Surrogate-model predictions

| crystal | theory | remark | work of separation [J/m²] |
|---|---|---|---|
| Fd-3m Fe3O4(110) on I4/mcm SrS2(112) | ML-r²SCAN+rVV10 | this method failed a lab check: work of separation | 1.29 |
| C2/m As2Te3(100) on Fm-3m HfO2(110) | ML-r²SCAN+rVV10 | - | 0.28 |
| Fm-3m PbSe(100) on R-3 CaSnF6(11-20) | ML-r²SCAN+rVV10 | - | 0.43 |
| Pm-3m ScPt3(100) on P6/mmm YSi2(10-10) | ML-r²SCAN+rVV10 | - | 5.08 |
| tetragonal cobalt distannide (100)/orthorhombic palladium monogermanide (111) stack | ML-r²SCAN+rVV10 | - | 2.04 |
| tetragonal niobium phosphide (101)/orthorhombic ZrPtGe (001) stack | ML-r²SCAN+rVV10 | - | 3.3 |
| cubic silver iodide (110)/cubic lead titanate (100) stack | ML-r²SCAN+rVV10 | - | 0.4 |
| cubic LaRu<sub>2</sub> (100)/orthorhombic Ir<sub>3</sub>Si<sub>4</sub> (100) stack | ML-r²SCAN+rVV10 | - | 3.99 |
| Fd-3m LaMg2(110) on Imma BaAg2(112) | ML-r²SCAN+rVV10 | - | 1.47 |
| trigonal Ti<sub>3</sub>O (10-11)/cubic molybdenum (110) stack | ML-r²SCAN+rVV10 | - | 4.4 |
| cubic cobalt (100)/rhombohedral Ba<sub>3</sub>Nb<sub>2</sub>O<sub>8</sub> (01-12) stack | ML-r²SCAN+rVV10 | this method failed a lab check: work of separation | 0.7 |
| cubic NdMg<sub>2</sub> (100)/tetragonal strontium disulfide (001) stack | ML-r²SCAN+rVV10 | this method failed a lab check: work of separation | 2.52 |
| cubic cobalt monosilicide (111)/cubic YRh<sub>2</sub> (111) stack | ML-r²SCAN+rVV10 | - | 3.91 |
| Pm-3m HfRu(100) on Cmcm CaPtO3(011) | ML-r²SCAN+rVV10 | this method failed a lab check: work of separation | 6.36 |
| tetragonal pentamolybdenum trisilicide (110)/cubic LaMg (111) stack | ML-r²SCAN+rVV10 | - | 2.71 |
| tetragonal NaMgAs (001)/cubic cadmium selenide (100) stack | ML-r²SCAN+rVV10 | - | 0.71 |
| P63/mcm Zr5Si3(10-10) on P31c Si3N4(10-10) | ML-r²SCAN+rVV10 | this method failed a lab check: work of separation | 3.82 |
| hexagonal Ti<sub>3</sub>Se<sub>4</sub> (10-10)/cubic rhodium (111) stack | ML-r²SCAN+rVV10 | - | 2.39 |
| tetragonal CuPN<sub>2</sub> (101)/tetragonal magnesium hydride (100) stack | ML-r²SCAN+rVV10 | - | 1.82 |
| orthorhombic SrCaSn (001)/cubic calcium sulfide (100) stack | ML-r²SCAN+rVV10 | - | 0.59 |
| cubic gold (110)/orthorhombic nickel germanide (001) stack | ML-r²SCAN+rVV10 | - | 2.26 |
| hexagonal titanium monoselenide (10-10)/cubic actinium (111) stack | ML-r²SCAN+rVV10 | - | 1.62 |
| tetragonal La<sub>2</sub>BiO<sub>2</sub> (103)/cubic ZrIr<sub>3</sub> (110) stack | ML-r²SCAN+rVV10 | - | 2.33 |
| cubic Mo<sub>3</sub>Ga (110)/tetragonal SrZnF<sub>4</sub> (112) stack | ML-r²SCAN+rVV10 | this method failed a lab check: work of separation | 1.57 |